ML estimates for real and hypothetical materials (not first-principles results):

Calculations on hexagonal intermetallic TaVSc₂ (space group P6₃/mmc) with ML-r²SCAN yield a formation energy of 0.09 eV per atom. Calculations on tetragonal intermetallic TiAu₄ (space group I4/m) with ML-r²SCAN (remark: without LO-TO splitting) yield a highest zone-center phonon frequency of 200 cm⁻¹. With ML-r2SCAN+rVV10, we obtain for orthorhombic Ho₆Zr₂SiB₄C₆ (space group Cmmm) (remark: 4f levels left out) an estimated band gap of 0.00 eV. With ML-r²SCAN, we obtain for Zr5BN4 (space group I4/m) a bulk modulus of 240 GPa. Calculations on hexagonal Zr₅Sb₃S (space group P6₃/mcm) with ML-r2SCAN+rVV10 yield an estimated band gap of 0.00 eV. With ML-r²SCAN, we obtain for VIr3 on SiGe(110) an interface energy of 0.27 J/m². Calculations on orthorhombic CH₃KN₂O (space group Pbca) with ML-r2SCAN+rVV10 yield a mean electron effective mass of 0.70 electron masses. With ML-r²SCAN, we obtain for tetragonal intermetallic Sc₂Rh (space group I4/mcm) a resistivity at 300 K of 83 μΩ cm. Calculations on monoclinic intermetallic RhPtBi₂ (space group Pm) with ML-r²SCAN yield an estimated band gap of 0.00 eV. With ML-r²SCAN, we obtain for tetragonal yttrium nickel antimonide Y₂Ni₂Sb (space group P4/mbm) a formation energy of -0.66 eV per atom. Calculations on tetragonal Ac₄GeS₃(213) (space group I4/mmm) with ML-r²SCAN yield a surface energy of 0.75 J/m². Calculations on a hexagonal Ru (101̄0)/zinc-blende BN (111)B stack, coincidence cell 3 with ML-r2SCAN+rVV10 (remark: this method failed a lab check) yield a work of separation of 3.43 J/m². With ML-r²SCAN, we obtain for Y3Al5Si7Ru6 (space group C2/m) (remark: without LO-TO splitting) a highest zone-center phonon frequency of 468 cm⁻¹. Calculations on tetragonal PdS (100) with a rhombohedral RbErS₂ (101̄4) overlayer with ML-r2SCAN+rVV10 with HSE06 band edges (remark: 4f levels left out) yield a valence offset (film less substrate) of -0.30 eV. Calculations on Na4CeO4 (space group C2/m) with ML-r²SCAN yield a hole mass of 5.7 m_e. Calculations on orthorhombic intermetallic Ca₂Cu₉Y (space group Cmmm) with ML-r²SCAN yield a resistivity at 300 K of 11.7 μΩ cm.